ML estimates for materials that may not exist (not first-principles results):

When monoclinic La6Se3TeTl2 (space group #12) is calculated with ML-r²SCAN+rVV10, the bandwidth of hyperbolic dispersion is 0.000 eV.

We ran ML-DFT-r2SCAN on monoclinic PdPr2Te4 (space group #12) and found that its bandwidth of hyperbolic dispersion is 0.036 eV.

When tetragonal Hg4S2SeTe (space group #121) is calculated with ML-r²SCAN+rVV10, the bandwidth of hyperbolic dispersion is 0.000 eV.

When orthorhombic Cu5PPd6 (space group #65) is calculated with ML-DFT-r2SCAN, the bandwidth of hyperbolic dispersion is 0.000 eV.

We ran ML-DFT-r2SCAN on hexagonal As6Pd12Sb4Sr (space group #189) and found that its bandwidth of hyperbolic dispersion is 0.000 eV.

When rhombohedral Ga3Sn3Ti (space group #160) is calculated with ML-DFT-r2SCAN, the bandwidth of hyperbolic dispersion is 0.000 eV.

When hexagonal Ga3PRu2 (space group #191) is calculated with ML-DFT-r2SCAN, the bandwidth of hyperbolic dispersion is 0.000 eV.

We ran ML-DFT-r2SCAN on tetragonal AlPSc2V (space group #123) and found that its bandwidth of hyperbolic dispersion is 0.000 eV.

We ran ML-DFT-r2SCAN on orthorhombic Mo2PdV (space group #51) and found that its bandwidth of hyperbolic dispersion is 0.000 eV.

When Fe4Ir3 (space group C2/m) is calculated with ML-r²SCAN+rVV10, the bandwidth of hyperbolic dispersion is 0.000 eV.

When orthorhombic Cu5Mn2Sc6Ti2 (space group #62) is calculated with ML-DFT-r2SCAN, the bandwidth of hyperbolic dispersion is 0.000 eV.

When Ti2CuAl9 (space group P2) is calculated with ML-DFT-r2SCAN, the bandwidth of hyperbolic dispersion is 0.000 eV.